Calculated results with some random noise added

{"formula": "ferroelectric orthorhombic HfO2", "case": "complex of a N atom occupying an O site and Sc substituting for Hf", "xc": "approximate HSE06", "complex binding energy, N_O(+3) + Sc_Hf(-1) → N_O–Sc_Hf(+2) [eV]": 1.24}